{"formula": "yttrium phosphide (100) deposited on potassium hexachloroplatinate (111)", "xc": "ML-r2SCAN+rVV10", "remark": "this method failed a lab check", "work of separation [J/m²]": 0.5}
{"formula": "tungsten disilicide (101) deposited on Sb2Te2Se(0001)", "xc": "ML-r2SCAN+rVV10", "remark": "this method failed a lab check", "work of separation [J/m²]": 0.6}
{"formula": "Fd-3m MgSc2S4(100) on P42/mnm MnF2(100)", "xc": "ML-r2SCAN+rVV10", "remark": "this method failed a lab check", "work of separation [J/m²]": 1.1}
{"formula": "Nb3Pt(100) deposited on zinc cyanamide (110)", "xc": "ML-r2SCAN+rVV10", "remark": "this method failed a lab check", "work of separation [J/m²]": 1.9}
{"formula": "cubic zirconia(110) deposited on CaGeN2(100), coincidence cell 2", "xc": "ML-r2SCAN+rVV10", "remark": "this method failed a lab check", "work of separation [J/m²]": 2.1}
{"formula": "gold(100) deposited on calcium titanate (010)", "xc": "ML-r2SCAN+rVV10", "remark": "this method failed a lab check", "work of separation [J/m²]": 1.0}
{"formula": "strontium sulfide (100) deposited on monoclinic gallium oxide (100)", "xc": "ML-r2SCAN+rVV10", "remark": "this method failed a lab check", "work of separation [J/m²]": 0.5}
{"formula": "calcium selenide (100) deposited on cesium sulfide (100)", "xc": "ML-r2SCAN+rVV10", "remark": "this method failed a lab check", "work of separation [J/m²]": 0.2}
{"formula": "Hf3Al3C5(0001) deposited on Cu2HgSiTe4(001)", "xc": "ML-r2SCAN+rVV10", "remark": "this method failed a lab check", "work of separation [J/m²]": 1.7}
{"formula": "neodymium disulfide (100) deposited on cadmium telluride (100)", "xc": "ML-r2SCAN+rVV10", "remark": "this method failed a lab check", "work of separation [J/m²]": 0.5}
{"formula": "R-3m Bi3Se4(0001) on Pm-3m ZrRu(111)", "xc": "ML-r2SCAN+rVV10", "remark": "this method failed a lab check", "work of separation [J/m²]": 3.1}
{"formula": "iridium oxide (100) deposited on rhenium(0001)", "xc": "ML-r2SCAN+rVV10", "remark": "this method failed a lab check", "work of separation [J/m²]": 4.3}
{"formula": "V3S(110) deposited on YCuS2(100)", "xc": "ML-r2SCAN+rVV10", "remark": "this method failed a lab check", "work of separation [J/m²]": 1.5}
{"formula": "XeIF7(110) deposited on RbLaO2(10-14), coincidence cell 3", "xc": "ML-r2SCAN+rVV10", "remark": "this method failed a lab check", "work of separation [J/m²]": 0.7}
{"formula": "aluminum phosphide (111)A deposited on Gd2BiO2(103)", "xc": "ML-r2SCAN+rVV10", "remark": "this method failed a lab check", "work of separation [J/m²]": 1.5}
{"formula": "Ta4N5(001) deposited on Mo3Te4(10-11), coincidence cell 2", "xc": "ML-r2SCAN+rVV10", "remark": "this method failed a lab check", "work of separation [J/m²]": 1.3}
{"formula": "RbLaSe2(0001) deposited on indium tantalate (110)", "xc": "ML-r2SCAN+rVV10", "remark": "this method failed a lab check", "work of separation [J/m²]": 0.3}
{"formula": "RbLuS2(10-11) deposited on cubic carbon(110), coincidence cell 4", "xc": "ML-r2SCAN+rVV10", "remark": "this method failed a lab check", "work of separation [J/m²]": 0.9}
{"formula": "titanium trialuminide (001) deposited on tetragonal barium titanate (210)", "xc": "ML-r2SCAN+rVV10", "remark": "this method failed a lab check", "work of separation [J/m²]": 1.9}
{"formula": "Fd-3m LaMg2(110) on F-43m CdS(110)", "xc": "ML-r2SCAN+rVV10", "remark": "this method failed a lab check", "work of separation [J/m²]": 1.9}
{"formula": "yttrium orthoaluminate (100) deposited on zinc gallate (110)", "xc": "ML-r2SCAN+rVV10", "remark": "this method failed a lab check", "work of separation [J/m²]": 2.9}
{"formula": "MgAg(110) deposited on cobalt monosilicide (110)", "xc": "ML-r2SCAN+rVV10", "remark": "this method failed a lab check", "work of separation [J/m²]": 2.3}
{"formula": "pentamolybdenum trisilicide (110) deposited on AlInP2(112) [zincblende (110)]", "xc": "ML-r2SCAN+rVV10", "remark": "this method failed a lab check", "work of separation [J/m²]": 2.5}
{"formula": "Fm-3m Al(111) on P21/c MoO2(10-1)", "xc": "ML-r2SCAN+rVV10", "remark": "this method failed a lab check", "work of separation [J/m²]": 2.2}